Crystal	Space group	Functional	Static ε_r
Ga1 S2	P2₁/c	ML-r²SCAN and r²SCAN+rVV10	7.1
Al1 P1 Se4	P4̄2c	ML-r²SCAN and r²SCAN+rVV10	6.8